A fitted model's guesses for known or invented materials.

With ML-HSE06 + spin-orbit coupling, we obtain for In0.375Ga0.625As/Al0.3125Ga0.6875Sb on InP(001) (remark: this method failed a lab check) a valence-band offset (In0.375Ga0.625As minus Al0.3125Ga0.6875Sb) of -0.66 eV.

With ML-HSE06 + spin-orbit coupling, we obtain for the interface of InAlP (87.5% In) with In0.0625Al0.625Ga0.3125As grown on In0.3Ga0.7As(110) (remark: this method failed a lab check) a valence-band offset (In0.875Al0.125P minus In0.0625Al0.625Ga0.3125As) of -0.20 eV.

With ML-HSE06 + spin-orbit coupling, we obtain for the interface of SiGe (96.875% Ge) with GaAsSb (6.25% Sb) grown on GaP0.75Sb0.25(001) (remark: this method failed a lab check) a valence-band offset (Si0.03125Ge0.96875 minus GaAs0.9375Sb0.0625) of 0.44 eV.

With ML-HSE06 + spin-orbit coupling, we obtain for In0.4375Al0.0625Ga0.5As/MgS0.5625Te0.4375 on InP(001) (remark: this method failed a lab check) a valence-band offset (In0.4375Al0.0625Ga0.5As minus MgS0.5625Te0.4375) of 0.87 eV.

Calculations on the interface of Al0.875Ga0.125P0.5625Sb0.4375 with GaAs grown on Si(001) with ML-HSE06 + spin-orbit coupling (remark: this method failed a lab check) yield a valence-band offset (Al0.875Ga0.125P0.5625Sb0.4375 minus GaAs) of 0.05 eV.

With ML-HSE06 + spin-orbit coupling, we obtain for the interface of InAsP (37.5% P) with Al0.3125Ga0.6875As0.8125Sb0.1875 grown on InP(110) (remark: this method failed a lab check) a valence-band offset (InAs0.625P0.375 minus Al0.3125Ga0.6875As0.8125Sb0.1875) of -0.13 eV.

With ML-HSE06 + spin-orbit coupling, we obtain for the interface of In0.75Ga0.25As0.25P0.75 with In0.5625Al0.4375As0.5Sb0.5 grown on GaSb(001) (remark: this method failed a lab check) a valence-band offset (In0.75Ga0.25As0.25P0.75 minus In0.5625Al0.4375As0.5Sb0.5) of -0.22 eV.

With ML-HSE06 + spin-orbit coupling, we obtain for Si0.0625Ge0.9375/Cd0.8125Mg0.1875Se on GaSb(001) (remark: this method failed a lab check) a valence-band offset (Si0.0625Ge0.9375 minus Cd0.8125Mg0.1875Se) of 1.64 eV.

Calculations on the interface of In0.4375Ga0.5625P0.5625Sb0.4375 with InGaSb (37.5% In) grown on InP(110) with ML-HSE06 + spin-orbit coupling (remark: this method failed a lab check) yield a valence-band offset (In0.4375Ga0.5625P0.5625Sb0.4375 minus In0.375Ga0.625Sb) of -0.79 eV.

Calculations on the interface of In0.25Al0.375Ga0.375As with InAlAs (56.25% In) grown on InP(001) with ML-HSE06 + spin-orbit coupling (remark: this method failed a lab check) yield a valence-band offset (In0.25Al0.375Ga0.375As minus In0.5625Al0.4375As) of 0.12 eV.

Calculations on the interface of In0.25Al0.125Ga0.625As with GaAs grown on In0.625Ga0.375P(001) with ML-HSE06 + spin-orbit coupling (remark: this method failed a lab check) yield a valence-band offset (In0.25Al0.125Ga0.625As minus GaAs) of -0.06 eV.

Calculations on the interface of In0.4375Al0.5625As0.375P0.625 with Ge grown on InP(001) with ML-HSE06 + spin-orbit coupling (remark: this method failed a lab check) yield a valence-band offset (In0.4375Al0.5625As0.375P0.625 minus Ge) of -1.10 eV.

With ML-HSE06 + spin-orbit coupling, we obtain for the interface of AlGaAs (50% Al) with InGaAs (81.25% In) grown on GaAs(001) (remark: this method failed a lab check) a valence-band offset (Al0.5Ga0.5As minus In0.8125Ga0.1875As) of -0.55 eV.

Calculations on the interface of In0.125Al0.8125Ga0.0625Sb with In0.75Al0.25As0.5P0.5 grown on In0.1875Ga0.8125Sb(001) with ML-HSE06 + spin-orbit coupling (remark: this method failed a lab check) yield a valence-band offset (In0.125Al0.8125Ga0.0625Sb minus In0.75Al0.25As0.5P0.5) of 0.33 eV.

Calculations on the interface of In0.25Ga0.75As0.0625Sb0.9375 with AlGaSb (43.75% Al) grown on In0.875Al0.125As(001) with ML-HSE06 + spin-orbit coupling (remark: this method failed a lab check) yield a valence-band offset (In0.25Ga0.75As0.0625Sb0.9375 minus Al0.4375Ga0.5625Sb) of 0.24 eV.

Calculations on Al0.4375Ga0.5625Sb/Ga0.8125Al0.1875P on InP(001) with ML-HSE06 + spin-orbit coupling (remark: this method failed a lab check) yield a valence-band offset (Al0.4375Ga0.5625Sb minus Ga0.8125Al0.1875P) of 0.82 eV.

With ML-HSE06 + spin-orbit coupling, we obtain for the interface of In0.8125Ga0.1875As0.8125P0.1875 with In0.125Al0.0625Ga0.8125As0.6875Sb0.3125 grown on GaP0.375Sb0.625(001) (remark: this method failed a lab check) a valence-band offset (In0.8125Ga0.1875As0.8125P0.1875 minus In0.125Al0.0625Ga0.8125As0.6875Sb0.3125) of -0.26 eV.

With ML-HSE06 + spin-orbit coupling, we obtain for In0.125Ga0.875As/Zn0.125Mg0.875Se on In0.4375Ga0.5625As(001) (remark: this method failed a lab check) a valence-band offset (In0.125Ga0.875As minus Zn0.125Mg0.875Se) of 1.78 eV.

With ML-HSE06 + spin-orbit coupling, we obtain for the interface of GaAsSb (31.25% Sb) with InAlAs (18.75% In) grown on In0.6875Al0.3125As(110) (remark: this method failed a lab check) a valence-band offset (GaAs0.6875Sb0.3125 minus In0.1875Al0.8125As) of 0.67 eV.

Calculations on the interface of Al0.125Ga0.875As0.375Sb0.625 with Cd0.4375Mg0.5625S0.25Se0.75 grown on ZnS0.25Te0.75(110) with ML-HSE06 + spin-orbit coupling (remark: this method failed a lab check) yield a valence-band offset (Al0.125Ga0.875As0.375Sb0.625 minus Cd0.4375Mg0.5625S0.25Se0.75) of 1.97 eV.

Calculations on the interface of In0.0625Ga0.9375P0.1875Sb0.8125 with InAsP (93.75% P) grown on GaSb(001) with ML-HSE06 + spin-orbit coupling (remark: this method failed a lab check) yield a valence-band offset (In0.0625Ga0.9375P0.1875Sb0.8125 minus InAs0.0625P0.9375) of 0.72 eV.

With ML-HSE06 + spin-orbit coupling, we obtain for AlSb/Al0.625Ga0.375Sb on In0.0625Al0.9375Sb(001) (remark: this method failed a lab check) a valence-band offset (AlSb minus Al0.625Ga0.375Sb) of -0.20 eV.

Calculations on the interface of AlP with AlGaAs (12.5% Al) grown on In0.25Al0.75P(001) with ML-HSE06 + spin-orbit coupling (remark: this method failed a lab check) yield a valence-band offset (AlP minus Al0.125Ga0.875As) of -1.03 eV.

Calculations on In0.3125Ga0.6875As0.125Sb0.875/Al0.6875Ga0.3125As0.5625Sb0.4375 on InAs0.75P0.25(110) with ML-HSE06 + spin-orbit coupling (remark: this method failed a lab check) yield a valence-band offset (In0.3125Ga0.6875As0.125Sb0.875 minus Al0.6875Ga0.3125As0.5625Sb0.4375) of 0.63 eV.

With ML-HSE06 + spin-orbit coupling, we obtain for the interface of Mg0.375Cd0.125Zn0.5O with In0.0625Al0.875Ga0.0625N grown on AlN(0001) (remark: this method failed a lab check) a valence-band offset (Mg0.375Cd0.125Zn0.5O minus In0.0625Al0.875Ga0.0625N) of 0.44 eV.

Calculations on the interface of SiGe (25% Ge) with Si0.09375Ge0.8125Sn0.09375 grown on GaAs(110) with ML-HSE06 + spin-orbit coupling (remark: this method failed a lab check) yield a valence-band offset (Si0.75Ge0.25 minus Si0.09375Ge0.8125Sn0.09375) of -0.59 eV.

With ML-HSE06 + spin-orbit coupling, we obtain for In0.375Ga0.625As/Hg0.5Mg0.5Se0.625Te0.375 on CdS0.4375Te0.5625(001) (remark: this method failed a lab check) a valence-band offset (In0.375Ga0.625As minus Hg0.5Mg0.5Se0.625Te0.375) of 0.67 eV.

Calculations on InAs/In0.375Al0.625As0.5Sb0.5 on InP(001) with ML-HSE06 + spin-orbit coupling (remark: this method failed a lab check) yield a valence-band offset (InAs minus In0.375Al0.625As0.5Sb0.5) of -0.14 eV.

With ML-HSE06 + spin-orbit coupling, we obtain for the interface of Ge with MgSSe (18.75% Se) grown on Si0.5Ge0.5(001) (remark: this method failed a lab check) a valence-band offset (Ge minus MgS0.8125Se0.1875) of 2.54 eV.

Calculations on the interface of ZnO with InGaN (12.5% In) grown on AlN(0001) with ML-HSE06 + spin-orbit coupling (remark: this method failed a lab check) yield a valence-band offset (ZnO minus In0.125Ga0.875N) of -0.09 eV.

Calculations on the interface of InGaAs (81.25% In) with GaPSb (6.25% Sb) grown on In0.875Ga0.125As(001) with ML-HSE06 + spin-orbit coupling (remark: this method failed a lab check) yield a valence-band offset (In0.8125Ga0.1875As minus GaP0.9375Sb0.0625) of -0.19 eV.

Calculations on the interface of AlP with In0.4375Al0.375Ga0.1875As grown on In0.25Al0.75As(001) with ML-HSE06 + spin-orbit coupling (remark: this method failed a lab check) yield a valence-band offset (AlP minus In0.4375Al0.375Ga0.1875As) of -0.60 eV.